Estimated by a model fitted to DFT

formula  symmetry  case  functional  result
cubic Y2O3  -  Sn at a site normally held by Y and the Al-on-Y substitution side by side  ML-HSE06  binding energy (positive if they attract) (Fermi level at mid-gap) 0.36 eV
ceria (CeO2)  -  1NN complex of Sb occupying one Ce site with substitutional Al on the Ce site  ML-estimated HSE06  complex binding energy for total charge +2 0.38 eV
α-quartz SiO2  -  one N atom in place of a host O atom directly beside an extra O atom between lattice sites  ML-HSE06  neutral binding energy 2.02 eV
α-Al2O3  R-3c  nearest-neighbour configuration of the Cu-on-Al substitution and an extra Cu atom between lattice sites  ML-estimated HSE06  binding energy of the pair in charge state +2 1.26 eV
4H-SiC  P63mc  niobium at a silicon site paired with an oxygen atom at an interstitial site  surrogate HSE06  energy gain upon Nb_Si(0) + O_i(-2) → Nb_Si–O_i(-2) 1.07 eV
rock-salt MgO  -  first-neighbour pair formed by Ba substituting for Mg and a vacant Mg site  ML-estimated HSE06  binding energy of the +1 complex 2.18 eV
wurtzite AlN  P63mc  complex of Cl replacing a N atom and Mn replacing an Al atom  ML-HSE06  complex binding energy for total charge +2 0.57 eV
β-Ga2O3  -  In on Ga's site next to interstitial Mn  ML-HSE06  stabilization energy of the pair in In_Ga(0) + Mn_i(+1) → In_Ga–Mn_i(+1) 0.02 eV